Estimates for ideal, clean interfaces

At the surrogate r²SCAN+rVV10 level, P6/mmm TaB2(10-11) on Fd-3m ScNi2(110) shows a work of separation of 3.76 J/m².